Surrogate-model predictions

formula; symmetry; case; theory; remark; result
sapphire (Al2O3); -; H_i-Cu_i; ML-estimated HSE06; -; binding energy of the complex ((Cu_i-H_i)⁰ from Cu_i⁺ + H_i⁻, positive if bound) 1.27 eV
romarchite (SnO); -; Mg_Sn-Ag_Sn; surrogate HSE06; -; binding energy of the complex ((Ag_Sn-Mg_Sn)⁺ from Ag_Sn⁺ + Mg_Sn⁰, positive if bound) 0.25 eV
baddeleyite (ZrO2); -; Vac_O-P_Zr; estimated HSE06; -; binding energy of the complex ((P_Zr-Vac_O)⁺ from P_Zr⁺ + Vac_O⁰, positive if bound) 1.21 eV
tungstenite (WS2); P6_3/mmc, No. 194; Vac_W-As_W; ML-HSE06; -; binding energy of the complex ((As_W-Vac_W)²⁻ from As_W⁻ + Vac_W⁻, positive if bound) -0.1 eV
2H-WSe2; -; Vac_W-Ge_W; estimated HSE06; -; binding energy of the complex ((Ge_W-Vac_W)⁰ from Ge_W⁰ + Vac_W⁰, positive if bound) 0.58 eV
diamond cubic Si; -; As_Si-Ag_Si; estimated HSE06; shallow levels aren't counted; (+/0) donor level above the valence band 0.32 eV
wurtzite AlN; P6_3mc, No. 186; Lu_Al-Fe_Al; ML-HSE06; -; binding energy of the complex (neutral pair from neutral constituents, positive if bound) 0.09 eV
wurtzite GaN; -; Vac_N-Hf_Ga; estimated HSE06; -; binding energy of the complex ((Hf_Ga-Vac_N)²⁺ from Hf_Ga⁺ + Vac_N⁺, positive if bound) -0.57 eV
GaAs; F-43m, No. 216; gallium-vacancy-assisted migration of gallium-site iron, zinc-blende, 5- charge state; ML-estimated r2SCAN; -; migration barrier 1.85 eV
YOF; R-3m, No. 166; diffusion of interstitial iron, rhombohedral, 3+ charge state; estimated r2SCAN; -; migration barrier 2.23 eV
zinc-blende CdTe; F-43m; Si on Te's site next to interstitial Be; surrogate HSE06; -; binding energy of the complex (E_F = E_v + E_g/2, positive if bound) 1.86 eV
monoclinic HfO2; P21/c; I on O's site next to interstitial N; ML-predicted HSE06; shallow levels aren't counted; (0/2-) transition level above the valence band 3.41 eV
C; Fd-3m; P on C's site next to interstitial Be; ML-predicted HSE06; -; binding energy of the complex (neutral pair from neutral constituents, positive if bound) 0.84 eV
TiO2; P4_2/mnm, No. 136; diffusion of interstitial tungsten, rutile, 2+ charge state; ML-estimated HSE06; -; migration barrier 1.89 eV
HfZrO4; Pc; Cd on Zr's site next to Y on Zr's site, an ordered alloy; surrogate HSE06; shallow levels aren't counted; (+/0) donor level above the valence band 0.52 eV
diamond-cubic Ge; Fd-3m; interstitial Fe next to interstitial Ni; ML-predicted HSE06; shallow levels aren't counted; (+/0) donor level above the valence band 0.46 eV